Surrogate-model predictions

{"compound": "α-Al2O3", "system": "manganese atom occupying an aluminum site paired with an extra, interstitial aluminum atom", "method": "ML-predicted HSE06", "binding energy of the -1 complex [eV]": 2.92}